Within ML-r2SCAN+U, P2O3(OH) [Pmc21, no. 26] is found to have a hole effective mass mp* of 3.13 m_0.
MgH2 [Pa-3] was studied in ML-r2SCAN, where its hole effective mass mp* equals 0.91 m_0.
Cs3Y3ZrCd3TeS13 [P1, no. 1] was studied in ML-r2SCAN+rVV10, where its hole effective mass mp* equals 2.50 m_0.
Ca3PbS4 [Pmmm, no. 47] was studied in ML-r2SCAN+rVV10, where its hole effective mass mp* equals 0.36 m_0.
ThHfN2Se [P21/m, no. 11] was studied in ML-r2SCAN, where its hole effective mass mp* equals 0.79 m_0.
Within ML-r2SCAN+rVV10, CaGe3S4 [Pm, no. 6] is found to have a hole effective mass mp* of 0.40 m_0.
Within ML-r2SCAN, TmBi2O4Cl [P4/mmm] is found to have a hole effective mass mp* of 1.07 m_0.
C24H26Cr [P-1, no. 2] was studied in ML-r2SCAN, where its hole effective mass mp* equals 26.6 m_0.
Within ML-r2SCAN, Ca5K2Br12 [C2/m, no. 12] is found to have a hole effective mass mp* of 4.9 m_0.
sodium carbonate (Na2CO3) [C2/c, no. 15] was studied in ML-r2SCAN, where its hole effective mass mp* equals 5.6 m_0.
Within ML-r2SCAN+rVV10, Cs2YSc5Cd2Te12 [P3, no. 143] is found to have a hole effective mass mp* of 0.54 m_0.
Within ML-r2SCAN+rVV10, TlCoS2 [C2/c, no. 15] is found to have a hole effective mass mp* of 1.29 m_0.
Within ML-r2SCAN+rVV10, Ag2In2TeSe3 [C2, no. 5] is found to have a hole effective mass mp* of 0.55 m_0.
ZnCr3O(PO4)3 [P21/m] was studied in ML-r2SCAN+U, where its hole effective mass mp* equals 8.6 m_0.
CaBi6O4(VO4)4 [P-1, no. 2] was studied in ML-r2SCAN, where its hole effective mass mp* equals 4.6 m_0.
Within ML-r2SCAN, Hf3ZrAg8F24 [P21/c, no. 14] is found to have a hole effective mass mp* of 20.0 m_0.